OsCr₂Ga₃ (#123) / ML-r2SCAN meta-GGA / lightness (L*): 76.5
BaGa₂Sn₂ (#129) / ML-r2SCAN meta-GGA / lightness (L*): 81.5
Sr₃Cu₂Ga₉ (#71) / ML-r2SCAN meta-GGA / lightness (L*): 82.7
YIn₄Sn (#191) / ML-r2SCAN meta-GGA / lightness (L*): 90.2
NbV₁₁Ga₂Tc (#44) / ML-r2SCAN meta-GGA / lightness (L*): 81.2
ScHC₂ (#38) / ML-r2SCAN meta-GGA / lightness (L*): 65.0
Zr5Sc3Si4PN (P-42m) / ML-r2SCAN meta-GGA / lightness (L*): 74.6
Zr₃Pd₂Pt (#11) / ML-r2SCAN meta-GGA / lightness (L*): 76.9
La₃Y₃Te₃S₂N (#8) / ML-r2SCAN+rVV10 / lightness (L*): 55.4
RhAu₅ (#191) / ML-r2SCAN meta-GGA / lightness (L*): 83.2
La₁₃ZnGa₁₅Pd₈ (#148) / ML-r2SCAN meta-GGA / lightness (L*): 79.7
Ca₂CrCoZn₂Al₂ (#115) / ML-r2SCAN meta-GGA / lightness (L*): 79.2